Estimates for ideal, clean interfaces

{"compound": "Pd3Sn(111)/Ir(100)", "method": "estimated r²SCAN+rVV10", "work of separation W_sep [J/m²]": 4.05}